These notes report only estimates from a machine-learned model of what the named methods would give, not calculations or measurements. Some random noise has been added.

Property: complex binding energy (positive means attraction) for neutral pair from neutral constituents; system: the Br-Ag pair (Br_Si–Ag_i) in zinc-blende Si0.5Ge0.5 (chemically ordered alloy); ML-predicted DFT-HSE06 value: 2.0 eV.
Modelling a vacancy of P next to Co on In's site in zinc-blende InP (F-43m) with ML-predicted DFT-HSE06, one finds that the pair binding energy for neutral defects (positive if bound) is 0.18 eV.
In the ML-predicted r2SCAN+rVV10 description of Al (111) in contact with Zr-terminated ZrB$_{2}$ (0001) across an interface containing S at an areal density of 13.2 nm^-2 (remark: this method has passed no lab check, and failed one on pairs that react), the relaxed work of separation is 2.08 J/m2.
ML-predicted DFT-HSE06 | the Ge_Zr-Na_i associate in monoclinic ZrO2 | E_bind (positive if bound) for neutral defects | about 1.4 eV
